Dion–Jacobson layered perovskite rubidium calcium niobate, (001) surface plane
functional: ML-DFT-r2SCAN
specific surface energy: 0.30 J m⁻²

monoclinic Ba4Hf2TiGeS12 (C2/c)
functional: ML-DFT-r2SCAN
m$_e$*: 0.57 m_e

Al(111) on LaScO3(010) (orthorhombic perovskite structure)
functional: ML-r2SCAN+rVV10
remark: this method failed a lab check
work of interfacial separation per unit area: 1.43 J m⁻²

La$_4$Si$_7$GeRu$_4$ (Imm2, No. 44)
functional: ML-DFT-r2SCAN
ω$_p$: 2.65 eV

Li$_2$MgSi (P$\bar{4}$3m, No. 215), Zn$_{\mathrm{Li}}$ defect
functional: ML-DFT-HSE06
remark: further charges may be stable
charge-state transition level (+/0) referenced to the VBM: 0.46 eV

TlIn$_3$Ga$_2$Mo$_3$O$_{15}$ (P2$_1$, No. 4)
functional: ML-DFT-r2SCAN
valence-band hole effective mass: 7.3 m_e

Cmcm Nb2B3(010) on P-4m2 AlGaAs2(001) [zincblende (100)]
functional: ML-r2SCAN+rVV10 with HSE06 band edges
remark: this method failed a lab check
Schottky barrier Φ$_n$: 0.95 eV

Ca$_4$Bi (C2/m, No. 12), (111) surface plane
functional: ML-DFT-r2SCAN
vacuum work function: 2.74 eV